Neural-network predictions for known or invented materials.

ML-r²SCAN run on Sc2Mo2B3 in C2/m, (100)-oriented surface finished: specific surface energy = 2.5 J/m2
ML-HSE06 run on Cd2PI in Pna21 finished: predicted band gap = 2.2 eV
ML-r2SCAN+rVV10 run on Mg3Te2Br2 in P-4m2 finished: static ε_r = 6.2
ML-HSE06 run on OsAsO4 in C2/c, Mo on As's site (remark: further charges may be stable) finished: transition level ε(+1/0) measured from the VBM = 1.0 eV
ML-r2SCAN+rVV10 run on TlBr2Cl in Pnna finished: CBM effective mass = 0.5 m_e
ML-r²SCAN run on crystalline NbPt/a-Al2O3 interface (remark: a learned potential made the glass) finished: work of separation W_sep without relaxation = 2.9 J/m2
ML-r2SCAN+rVV10 run on glassy indium-nitrogen-hydrogen (76 at.% In, 12 at.% N and 12 at.% H, density 2.211 g/cm³) (remark: a learned potential made the glass) finished: E_form = 0.0 eV atom⁻¹
ML-r2SCAN+rVV10 run on Ag2Zr(AsO4)2 in P-3, (11-21)-oriented surface finished: specific surface energy = 0.6 J/m2
ML-r²SCAN run on Cs2PdBrF3 in Amm2 finished: CBM effective mass = 2.4 m_e
ML-r²SCAN run on MgNi3Rh4 in P-31m finished: modulus of rigidity (G) = 94 GPa
ML-r²SCAN run on BaRhGa6 in P4/mmm finished: ħω_p = 5.0 eV
ML-r2SCAN+rVV10 run on Sr2Mg2NiO5 in Fdd2 finished: B_0 = 113 GPa
ML-r²SCAN run on Sc3AuO in I4/mcm, (213)-oriented surface finished: F adsorption energy (r2SCAN) = -3.4 eV
ML-DD-RSH-CAM run on SrTe in Fm-3m, substitutional Sb impurity at the Te site (Sb_Te) (remark: further charges may be stable) finished: transition level ε(0/-1) measured from the VBM = 1.1 eV
ML-r²SCAN run on amorphous Si85In15 oxide (remark: a learned potential made the glass) finished: static relative permittivity ε_r = 5.0
ML-r²SCAN run on glassy Te-Bi-Zr-Ge-O (cation ratio Te:Bi:Zr:Ge = 50:19:18:13) (remark: a learned potential made the glass) finished: static relative permittivity ε_r = 19
ML-r²SCAN run on Ti5Pd in Cmmm, (021) surface finished: work function = 3.5 eV
an ML model of the study of adsorption in HSE06+D4 (starting from r2SCAN's structures) run on Ba4IrO6 in R-3c, (11-20)-oriented surface finished: ΔE_ads of H (HSE06-D4) = -1.0 eV
ML-r2SCAN with hybrid band edges run on 4H-SiC channel with an a-Sn0.7Sc0.3O1.85 dielectric (remark: a learned potential made the glass; this method failed a lab check) finished: CBO (insulator minus the semiconductor) = -1.4 eV
ML-HSE06 run on Li3Ga3Bi3S10 in P-3m1 finished: predicted band gap = 0.0 eV
ML-GGA-PBEsol run on TiOs3 in R-3m finished: room-temperature resistivity = 36 μΩ cm
ML-r2SCAN+rVV10 run on P63/mmc Li3P(10-10) on I-42d SiO2(101) (remark: this method failed a lab check) finished: work per unit area to separate the interface into two free surfaces = 2.1 J/m2
ML-r2SCAN with HSE06 band edges run on Al4SnSb2Te in P-42m, Al vacancy (V_Al) (remark: further charges may be stable) finished: transition level ε(0/-1) measured from the VBM = 0.4 eV
ML-HSE06 run on B3 MgS, substitutional Cu impurity at the Mg site (Cu_Mg) (remark: further charges may be stable) finished: transition level ε(0/-1) measured from the VBM = 1.9 eV